# Properties predicted by machine learning for materials that may not exist (not calculations)

At the ML-r2SCAN+rVV10 with HSE06 band edges level, Pb(001) on YF3(010) (β-YF3 structure) shows an n-type Schottky barrier of 3.5 eV.
At the ML-r2SCAN+rVV10 level, melt-quenched amorphous ZrTiTaSiOx (Zr:Ti:Ta:Si = 42:27:22:9) (remark: a learned potential made the glass) shows a Young's modulus (Y) of 114 GPa.
At the ML-DFT-r2SCAN level, BiPt4CdB2 (No. 121) shows an estimated energy gap of 0.0 eV.
According to ML-r2SCAN+rVV10, Zr10In3Mg3 (No. 189) has a bulk modulus B of 91 GPa.